A fitted model's guesses (not calculations):

[ML-r²SCAN] AgBi(SiO3)2 (space group C2/c): high-frequency dielectric constant ε∞ = 3.7
[ML-r²SCAN] Na2Mg2O3 (space group R-3m): electronic contribution to the dielectric constant from r2SCAN = 2.8